Estimates, from a fitted model

ML-estimated static dielectric constant ε(0)
Fe2C2O7: 12
Mg3P4: 15
NaCoGeO4: 8
YbCrS3: 18
TbGa3Sb3As: 20
ScSeClO3: 9
YbZrTaO6: 23
Dy0.6Y1.4O3: 12
La0.95Y1.05O3: 27
Ge0.9Si0.1O2: 7.3
Al0.1B0.9N: 6.8
Ga7TbSe12: 11
BaTb2CoO5: 20
Rb3MnNiF7: 6.3
Ag3Ba2O6Ta: 18
BeAs2: 12
MnNdAlTe4: 16
Cl4PtRb2: 4.9
RbBC: 11
Zr0.79Al0.21O1.9091: 19
SmAs3H5NO10: 8
I4/m Sr2EuNbO6: 33
SrHf0.55Ti0.45O3: 57
LiCAs: 6.9
P4_32_12 Mg3Na2W2O10: 11
P-6c2 SrSn(GeO3)3: 8
Cm CuGd2Ge2O8: 11
CaHfC3O9: 7.6
Sr0.3Ba0.7Co0.92Ga0.16Si1.92O6: 8
Sr2HfRuO6: 22
SnMgS2: 25
SnGeSO6: 11